Neural-network predictions for materials that may not exist:

According to ML-HSE06 hybrid DFT, Ba₄AgAuO (Cmcm, #63) has a predicted E_gap of 0.0 eV.